Machine-learning estimates, not calculations

a film of bcc V(100) on rhombohedral Sb2Te2Se(0001) was studied in estimated r²SCAN+rVV10 (remark: this method failed a lab check: work of separation), where its work of separation equals 2.43 J/m².